These calculated values have been blurred a little, so none is exact

When Al diffusing interstitially in tetragonal tin monoxide (1+ charge state) is calculated with approximate DFT-HSE06 (remark: r2SCAN's barrier changed by +0.39 eV from the smaller supercell to the larger, so it may not be converged in the cell's size), the barrier to migration along the (0 0 1) plane is 1.91 eV.
We ran approximate DFT-HSE06 on Be diffusing interstitially in ordered ferroelectric Hf0.5Zr0.5O2 (2+ charge state) and found that its migration energy (Em) parallel to [1 0 0] is 1.11 eV.
We ran approximate DFT-r2SCAN on diffusion of Al-site Mg via Al vacancies in corundum alumina (4- charge state) (remark: 1 of the search's elastic bands or relaxations gave no result, which could hide a lower path; The guest and the vacancy have formal charges of one sign, so they may repel, and be kept together only by the definition) and found that its barrier to migration along the (0 0 1) plane is 2.36 eV.
We ran approximate DFT-r2SCAN on Pd diffusing interstitially in bixbyite yttrium oxide (neutral charge state) and found that its barrier to long-range migration in three dimensions is 0.38 eV.